Surrogate-model predictions

Cu(100) (Fm-3m)/Ni₃B(010) (Pnma) interface; ML-r2SCAN+rVV10; separation work 4.17 J/m^2
ZnSe₂(110) (Pa-3)/HfS₃(001) (P2₁/m) interface; ML-r2SCAN+rVV10; separation work 0.27 J/m^2
W(100) (Im-3m)/Hf₅Ge₃(10-10) (P6₃/mcm) interface; ML-r2SCAN+rVV10; separation work 5.3 J/m^2
MoB₂(10-14) (R-3m)/Zr(10-11) (P6₃/mmc) interface; ML-r2SCAN+rVV10; separation work 4.45 J/m^2
LiH(100) (Fm-3m)/VFeSb(100) (F-43m) interface; ML-r2SCAN+rVV10; separation work 1.29 J/m^2
R-3m PtCoO2(0001) on Fm-3m ScAs(100); ML-r2SCAN+rVV10; separation work 4.05 J/m^2
PdGa(111) (P2₁3)/ThRh₃(111) (Pm-3m) interface; ML-r2SCAN+rVV10; separation work 3.19 J/m^2
Cu₂GeTe₃(121) (Imm2)/MnPt(101) (P4/mmm) interface; ML-r2SCAN+rVV10; separation work 1.62 J/m^2
PdGa(110) (P2₁3)/Ag(111) (Fm-3m) interface; ML-r2SCAN+rVV10; separation work 2.13 J/m^2
Pb(100) (Fm-3m)/CoGe(100) (C2/m) interface; ML-r2SCAN+rVV10; separation work 1.56 J/m^2
Bi₂Te₃(0001) (R-3m)/MgTe(10-10) (P6₃mc) interface; ML-r2SCAN+rVV10; separation work 0.34 J/m^2
P21/c Pd7Se2(001) on Pm-3m LaCd(100); ML-r2SCAN+rVV10; separation work 4.39 J/m^2
LaS(100) (Fm-3m)/Ni₃S₂(10-11) (R32) interface; ML-r2SCAN+rVV10; separation work 2.07 J/m^2
Ta(110) (Im-3m)/Si₂N₂O(110) (Cmc2₁) interface; ML-r2SCAN+rVV10 (remark: this method failed a lab check: work of separation); separation work 2.68 J/m^2
P4/mmm MnAl(001) on P4/mbm Mo3B2(110); ML-r2SCAN+rVV10; separation work 5.08 J/m^2
PdTe₂(0001) (P-3m1)/Ca₂Pt₃O₈(0001) (R-3m) interface; ML-r2SCAN+rVV10 (remark: this method failed a lab check: work of separation); separation work 0.48 J/m^2
NiMnSb(110) (F-43m)/Ti₃AlC(111) (Pm-3m) interface; ML-r2SCAN+rVV10; separation work 3.19 J/m^2
Cmcm NiB(010) on P63/mmc Cr2AlC(10-10); ML-r2SCAN+rVV10; separation work 2.05 J/m^2
ZrH₂(101) (I4/mmm)/Cu₆Sn₅(001) (C2/c) interface; ML-r2SCAN+rVV10; separation work 1.77 J/m^2
La(0001) (P6₃/mmc)/NdTe(100) (Fm-3m) interface; ML-r2SCAN+rVV10; separation work 1.35 J/m^2
PdGe(011) (Pnma)/RbDyO₂(0001) (R-3m) interface; ML-r2SCAN+rVV10 (remark: this method failed a lab check: work of separation); separation work 0.52 J/m^2
Cu(110) (Fm-3m)/Pd₃S(001) (Cmcm) interface; ML-r2SCAN+rVV10; separation work 2.94 J/m^2
NiTe₂(0001) (P-3m1)/Sb₂Te(0001) (P-3m1) interface; ML-r2SCAN+rVV10; separation work 0.36 J/m^2
Ta₂N(10-10) (P-31m)/BaTiF₆(10-10) (R-3m) interface; ML-r2SCAN+rVV10 (remark: this method failed a lab check: work of separation); separation work 1.15 J/m^2